Estimates, from a fitted model

# ML-estimated ε_0; ML-estimated thermal conductivity κ [W/m·K]; ML-estimated mean atomic volume [Å³]
Pr4Fe2O9 (P21/c): 19.2 3.62 14.57
YbAlS2: 11.7 2.85 21.0
La2MgSn0.95Zr0.05O6: 20.7 3.62 12.86
SrNi(GeO3)2: 9.1 3.31 12.51
CsAlCuF6: 5.7 1.70 14.82
CoWSeO6: 11.8 2.22 12.88
Tm2Pb2O7: 25.8 1.51 13.32
NaNdNb2O7: 43.7 1.18 13.21
Mn2FeSbSe6: 20.6 1.19 23.0
Sn3As2S8: 20.3 1.31 23.9
SrTaO2N0.25As0.75: 44.8 2.29 15.89
Mg3As2O8: 6.7 4.83 12.19
SrHf0.24Ti0.76O3: 178 4.63 12.30
Tl2Se4O9: 16.3 1.08 16.80
PrCoSO6: 10.9 2.84 12.12
EuGe2N2O2: 10.2 5.7 14.11
Ce3HfO8: 24.4 6.1 13.10
Y3Ta3SiO14: 17.1 2.30 12.00
CaGaPO5: 12.1 3.31 11.45
TbCaO3: 22.1 3.57 13.84
K4MgMo3O12: 7.3 1.78 16.80
Ca2Ni(OH)6: 11.3 3.78 8.74
Ba3ZrO5: 27.1 1.60 18.13
Nb6Cd3Si2O22: 23.1 1.68 11.95